Calculated results with some random noise added

| Compound | Space group | System | Method | Remark | Fixed-charge binding energy (q = +7) [eV] |
|---|---|---|---|---|---|
| monoclinic HfO2 | P21/c | substitutional S on the O site and the F_O substitutional defect side by side | approximate HSE06 | F_O–S_O(+7) is lower with its parts further apart; F_O–S_O(+7) may not be converged; the host may rearrange around S_O(+6); S_O(+6) may not be converged; a level of F_O–S_O may be missing | -0.95 |